trigonal Sn2Hf5C4 (P-3m1) was studied in ML-r2SCAN, quasi-harmonic to first order, where its direction-averaged linear expansion coefficient αL(300 K) computed with the r2SCAN functional equals 7.1 ×10⁻⁶ K⁻¹. monoclinic SiSnN2O8 (P21) was studied in ML-r2SCAN, where its average linear thermal expansivity at T = 300 K equals 20.3 ×10⁻⁶ K⁻¹. Within ML-r2SCAN, Cr2AsP (Pmmn) is found to have an average linear thermal expansivity at T = 300 K of 10.7 ×10⁻⁶ K⁻¹. Within ML-r2SCAN, monoclinic In2SiF8 (C2/m) is found to have an average linear thermal expansivity at T = 300 K of 17.0 ×10⁻⁶ K⁻¹.